monoclinic scandium cobalt copper carbide (ScCo2CuC) (C2/m)
functional: ML-r²SCAN
G-modulus: 72 GPa